Estimates for ideal, clean interfaces

compound	theory	remark	work of separation [J m-2]
Mo3B2(201) (P4/mbm)/TiNiSn(100) (F-43m)	ML-r²SCAN+rVV10	this method failed a lab check: work of separation	3.6